A fitted model's guesses for possibly hypothetical materials (not simulated directly):

formula & space group & system & theory & remark & result \\
\hline
KGdTeWO8 & P-1 & - & ML-r²SCAN shifted to the HSE06 gap & - & refractive index at 589 nm (along c) 1.94 \\
La2Zn3AlSi4 & P-4m2 & - & ML-DFT-r2SCAN & - & mean sound speed 2.93 km/s \\
NiGaSbO6 & C2/c & - & ML-r²SCAN+U & - & vibrational free energy (200 K) 67.7 meV/atom \\
ordered P₀.₅As₀.₅Ge₀.₅Si₀.₅ & #31 & - & ML-r²SCAN, of the electrons alone, at long wavelengths & - & birefringence 0.509 \\
Co5Ni3Ag2F19 & P-42m & at 300 K & ML-r²SCAN+U & - & lattice thermal diffusivity 0.77 mm²/s \\
ErAl₂Gd₂ & #164 & - & ML-DFT-r2SCAN & - & lowest plasmon 13.2 eV \\
Pd4Se & Fdd2 & - & ML-DFT-r2SCAN & - & states at Fermi level with spin-orbit coupling 0.611 per eV per atom \\
KSrBr₃ & #62 & - & ML-r²SCAN+rVV10 and r²SCAN & - & strongest infrared line's intensity 84 km/mol \\
MgScIr2 & Pmmm & - & ML-DFT-r2SCAN & - & absorption of a small sphere in water (400 to 700 nm) 20.0 μm²/μm³ \\
Fe₄Co₃Ru & #166 & - & ML-DFT-r2SCAN & - & cohesive energy 5.02 eV/atom \\
NiW₄O₃F₁₄ & #8 & - & ML-r²SCAN+U and HSE06 & - & largest longitudinal d 3.1 pC/N \\
LiMgCdGaO₄ & #10 & - & ML-DFT-r2SCAN & - & electron mass (along c) 0.33 m_e \\
ZrNi6Si6 & P6/mmm & - & ML-DFT-r2SCAN & - & highest plasma frequency 4.19 eV \\
Mg3MnV4 & Pmmm & - & ML-DFT-r2SCAN & - & universal anisotropy index 1.00 \\
Ti₂Al₃Sn & #38 & - & ML-DFT-r2SCAN & - & density 4.81 g/cm³ \\
La₂RhIrAs₂O₂ & #115 & - & ML-DFT-r2SCAN & - & cohesive energy 6.05 eV/atom \\
Y₄CoZn₃ & #47 & - & ML-DFT-r2SCAN & probably metallic, and in good metals electrons carry most of the heat & minimum lattice thermal conductivity 0.689 W/(m K) \\
Ca3Rh2Sn4 & C2/m & - & ML-DFT-r2SCAN & - & elastic constant (C66) 36.8 GPa \\
LiPt₅Cu₃ & #115 & - & ML-DFT-r2SCAN & - & bulk over shear modulus 2.85 \\
MgTc₆Cl₁₄ & #148 & - & ML-r²SCAN+rVV10 & - & volume 22.7 Å³ per atom \\
Sr₂Ag₆BAl & #44 & - & ML-DFT-r2SCAN & - & plasmonic quality −ε1/ε2 at 633 nm 0.76 \\
InP₀.₅₆₂₅As₀.₄₃₇₅/In₀.₁₂₅Al₀.₇₅Ga₀.₁₂₅As₀.₆₂₅Sb₀.₃₇₅ heterojunction on InP(001) & - & - & ML-HSE06 + SOC & - & predicted second layer's gap 1.58 eV \\
TiIr₆Si₄ & #187 & - & ML-DFT-r2SCAN & probably metallic, and in good metals electrons carry most of the heat & minimum lattice thermal conductivity 1.02 W/(m K) \\
CaDyAl₃O₇ & #4 & - & ML-DFT-r2SCAN & - & hydrostatic bulk modulus 121 GPa \\
CaFePH & #129 & - & ML-DFT-r2SCAN & - & cohesive energy 3.86 eV/atom \\
Mn₂Co₂NiRhY₂ & #115 & - & ML-DFT-r2SCAN & - & largest atomic moment 3.66 μB \\
Cs₂BaI₄ & #14 & - & ML-r²SCAN+rVV10 shifted to the HSE06 gap & - & birefringence at 589 nm 0.0144 \\
TlTiS₆ & #12 & - & ML-r²SCAN+U+rVV10 shifted to the HSE06 gap & - & refractive index at long wavelengths 2.89 \\
Fr₂MnF₈ & #12 & - & ML-r²SCAN shifted to the HSE06 gap & - & birefringence at long wavelengths 0.091 \\
AgFe2F7 & P-1 & - & ML-r²SCAN + SOC & - & conduction spin splitting coefficient α 0.0000 eV Å \\
SrPd₂Sn & #62 & - & ML-DFT-r2SCAN & - & interband ε2 (1.5 eV) 16.7 \\
BiIn₅Se₄Sb₄ & #111 & - & ML-r²SCAN+rVV10 & - & minimum lattice thermal conductivity 0.342 W/(m K) \\